According to ML-r2SCAN, PdAs2 on a F-terminated diamond (100) substrate has an interfacial energy of -2.94 J/m². According to ML-r2SCAN+rVV10 with HSE06 band edges, a film of TiAl3-type NbGa3 (001) on triclinic HfZrO4 (001) [baddeleyite (001)], fit 2 (remark: this method failed a lab check) has a Schottky barrier to the conduction band of 1.37 eV. According to ML-r2SCAN+rVV10, trigonal Ga4La2O13Se2Y4 (#143) has an effective mass of holes of 1.27 m_0. According to ML-r2SCAN+D4, monoclinic Sb8Se6Ta (#11) has a B0 of 23.2 GPa. According to ML-r2SCAN+rVV10, In(101) on PdCoO2(01−12) (delafossite structure) (remark: this method failed a lab check) has an interface separation energy of 1.65 J/m². At the ML-r2SCAN+U level, a neutral O vacancy in SrCr2O4 (Pmmn) (O-rich) shows an E_f of 5.69 eV. At the ML-r2SCAN level, monoclinic Lu2O4Se3Sn3Sr (#6) shows a clamped-ion permittivity ε∞ computed with the r2SCAN functional of 7.77. At the ML-r2SCAN level, Ti2Sn3O10 (Cmmm) (remark: without LO-TO splitting) shows a highest phonon wavenumber at q = 0 (without LO–TO splitting) of 793 cm-1.